Machine-learning estimates, not calculations

ML-predicted r2SCAN+rVV10 gives the interface between Sb (0001) and O-terminated PdCoO2 (0001) (delafossite structure) (remark: this method has passed no lab check, and failed one on pairs that react) a reversible work per unit area to separate the interface into two free surfaces of 1.47 J m⁻².

ML-predicted r2SCAN+rVV10 predicts that a ScF3 (100)/AgLaOS (102) junction has a work per unit area to separate the interface into two free surfaces of 0.64 J m⁻².

ML-predicted r2SCAN+rVV10 gives Im-3m Fe(110) on Fm-3m NaBr(100) (remark: this method failed a lab check: work of separation) a work per unit area to separate the interface into two free surfaces of 0.37 J m⁻².

ML-predicted r2SCAN+rVV10 predicts that a Cu2GeTe3 (121)/rhombohedral MoS2 (0001) junction (remark: this method failed a lab check: work of separation) has a work per unit area to separate the interface into two free surfaces of 0.21 J m⁻².

ML-predicted r2SCAN+rVV10 predicts that a LaPt2 (100)/Sr2Sn (001) junction (remark: this method failed a lab check: work of separation) has a work per unit area to separate the interface into two free surfaces of 1.73 J m⁻².

ML-predicted r2SCAN+rVV10 gives a Ru (10-10)/FeCo (110) junction a work per unit area to separate the interface into two free surfaces of 4.74 J m⁻².

ML-predicted r2SCAN+rVV10 predicts that a Re (0001)/NdBO3 (011) junction (remark: this method failed a lab check: work of separation) has a work per unit area to separate the interface into two free surfaces of 1.08 J m⁻².

ML-predicted r2SCAN+rVV10 predicts that a Ni3Sn4 (001)/Mn5Ge3 (10-10) junction has a work per unit area to separate the interface into two free surfaces of 2.03 J m⁻².

ML-predicted r2SCAN+rVV10 gives a Nb (100)/ZnSb2O6 (100) junction (remark: this method failed a lab check: work of separation) a work per unit area to separate the interface into two free surfaces of 3.95 J m⁻².

ML-predicted r2SCAN+rVV10 gives a cubic CdSe (100)/SiC (100) [F-43m] junction a work per unit area to separate the interface into two free surfaces of 2.93 J m⁻².

ML-predicted r2SCAN+rVV10 predicts that an InTe (110)/Sr2In2O5 (100) junction (remark: this method failed a lab check: work of separation) has a work per unit area to separate the interface into two free surfaces of 1.88 J m⁻².

ML-predicted r2SCAN+rVV10 gives Cmcm CaAg(010) on Cmcm VB(001) a work per unit area to separate the interface into two free surfaces of 2.23 J m⁻².

ML-predicted r2SCAN+rVV10 gives a SnWO4 (010)/AgInSe2 (101) junction a work per unit area to separate the interface into two free surfaces of 0.41 J m⁻².

ML-predicted r2SCAN+rVV10 gives a ScTe (10-11)/WC (10-10) junction a work per unit area to separate the interface into two free surfaces of 2.55 J m⁻².

ML-predicted r2SCAN+rVV10 predicts that a Th (100)/YH2 (111) junction has a work per unit area to separate the interface into two free surfaces of 1.56 J m⁻².

ML-predicted r2SCAN+rVV10 gives an YGe3 (001)/Au (111) junction a work per unit area to separate the interface into two free surfaces of 1.94 J m⁻².